Surrogate-model predictions

## 4H-SiC, Cr_Si substitution paired with Ga in place of one Si atom
ML-estimated HSE06 results
binding energy (Fermi level at the valence band's top): 0.71 eV

## wurtzite GaN (space group P63mc), oxygen atom occupying a nitrogen site next to a copper interstitial
surrogate HSE06 results
complex binding energy with E_F at the conduction band's bottom: 1.09 eV

## monoclinic HfO2 (space group P21/c), complex of fluorine substituting for oxygen and an extra, interstitial lithium atom
estimated HSE06 results
Fermi-level-dependent binding energy at the host's own trapped hole's level: -0.19 eV

## zinc-blende GaAs, complex of Zr occupying one Ga site and the Li_Ga substitutional defect at nearest-neighbour separation
ML-predicted HSE06 results
pair binding energy (Li_Ga(-1) + Zr_Ga(+1) → Li_Ga–Zr_Ga(0)): 0.41 eV